Crystal, Space group, Method, Resistivity times mean free path along best axis [×10⁻¹⁶ Ω m²]
AgSn2BiTe2S2, P2/m, ML-r2SCAN+rVV10, 106
Ta4GaB, P4/mcc, ML-r2SCAN, 10.3